# Estimates from a network trained on simulations for materials that may not exist

YPdSb(110) (F-43m) contacted by tetragonal Pt<sub>3</sub>Ge(112) | ML-r²SCAN+rVV10 with HSE06 band edges (remark: this method failed a lab check) | barrier height Φ<sub>Bn</sub>: 0.40 eV
cubic PbS(110) contacted by hexagonal Nb<sub>3</sub>S<sub>4</sub>(10-10) | ML-r²SCAN+rVV10 with HSE06 band edges (remark: this method failed a lab check) | barrier height Φ<sub>Bn</sub>: -0.32 eV
P6/mmm ThNi2(10-10) on Fd-3m Ge(110) | ML-r²SCAN+rVV10 with HSE06 band edges (remark: this method failed a lab check) | barrier height Φ<sub>Bn</sub>: 0.61 eV
monoclinic AlGa<sub>3</sub>N<sub>4</sub>(010) [wurtzite (11-20)] contacted by hexagonal C(0001) | ML-r²SCAN+rVV10 with HSE06 band edges (remark: this method failed a lab check) | barrier height Φ<sub>Bn</sub>: 1.88 eV
rhombohedral RbSmS<sub>2</sub>(0001) contacted by β-Ta<sub>2</sub>N(0001) | ML-r²SCAN+rVV10 with HSE06 band edges (remark: this method failed a lab check; 4f levels left out) | barrier height Φ<sub>Bn</sub>: 2.93 eV
I4/mcm TiSb2(112) on R-3c Al2O3(0001) | ML-r²SCAN+rVV10 with HSE06 band edges (remark: this method failed a lab check) | barrier height Φ<sub>Bn</sub>: 4.66 eV
orthorhombic SrSnO<sub>3</sub>(010) contacted by fcc Rh(111) | ML-r²SCAN+rVV10 with HSE06 band edges (remark: this method failed a lab check) | barrier height Φ<sub>Bn</sub>: 1.12 eV
zircon-type HfSiO<sub>4</sub>(110) contacted by bcc Mo(100) | ML-r²SCAN+rVV10 with HSE06 band edges (remark: this method failed a lab check) | barrier height Φ<sub>Bn</sub>: 2.19 eV